# Approximate values from a learned model for possibly hypothetical materials (not calculations)

formula	space group	theory	IR intensity summed over all modes [km/mol]
monoclinic LuPO$_{4}$	P2$_{1}$	ML-r²SCAN	4447
monoclinic Cs$_{3}$VF$_{6}$	C2/m	ML-r2SCAN+U and HSE06	2282
orthorhombic NH$_{4}$LiZnF$_{4}$	Pna2$_{1}$	ML-r²SCAN	5965
tetragonal MgMn$_{2}$F$_{6}$	P4$_{2}$/mnm	ML-r2SCAN+U and HSE06	2340
rhombohedral NaYSe$_{2}$	R$\bar{3}$m	ML-r²SCAN	1044
monoclinic InZnF$_{5}$	C2/c	ML-r²SCAN	1661
BaYAgSe3	P21/m	ML-r2SCAN+rVV10 and r2SCAN	1436
Mg3Al2As4	Pnnm	ML-r2SCAN+rVV10 and r2SCAN	4100
monoclinic Mg$_{2}$PbSi$_{3}$O$_{9}$	P2	ML-r²SCAN	10909
orthorhombic BaAu$_{2}$SnS$_{4}$	I222	ML-r2SCAN+rVV10 and r2SCAN	1457
orthorhombic Rb$_{3}$I$_{2}$Br$_{4}$	Pnna	ML-r2SCAN+rVV10 and r2SCAN	512
tetragonal KMgVO$_{4}$	I$\bar{4}$	ML-r²SCAN	4284